Estimates, from a fitted model

# ML-estimated atomic volume [Å³/atom]; ML-estimated Youngs modulus [GPa]; ML-estimated θ_D [K]; ML-estimated thermal conductivity [W/(m K)]
CoCd(ClCN)4: 20.7 18.4 192 1.78
GdZnMo2O8: 14.15 85 334 2.42
Ba4BiPO (I4mm): 34.0 51 179 0.67
MgGaSnH: 19.39 65 291 4.54
RbTi3HgSe3N3: 20.2 70 227 1.73
AlH9C3: 10.14 14.6 328 3.83
Ga2AgAsSe2 (I-4m2): 23.9 65 239 1.45
Na3Eu3AlAs4: 26.1 56 230 1.53
AgYSe2 (P3m1): 25.3 55 199 0.95
Ba3B2P6H6O18: 12.89 54 347 1.91
RbB0.92In0.08S2: 26.2 19.1 184 1.11
KH16C6Br4S0.1N1.9O: 12.36 12.5 212 1.22
W3La7BrO13 (F-43c): 16.38 124 322 2.54
Sr2CaHfGe3O11: 14.03 110 405 1.51
CsLi3SnO4: 13.66 82 376 1.86
Ni6Co6N: 10.81 215 428 36.7
Br6HfSe4: 31.1 17.3 126 0.75
NiAl2Pd2: 13.54 160 345 42.5
Sc0.02La0.98Pd2Sn: 21.1 66 194 8.5
LaPtCe: 28.3 53 153 2.41
MoITe6Cl6 (P-1): 31.5 21.4 144 0.59
Zr3Pd2Pb2N3F11: 14.39 78 283 1.47
Cr6Cl3O7F: 13.66 106 419 5.9
LiZr3I: 23.1 79 234 8.7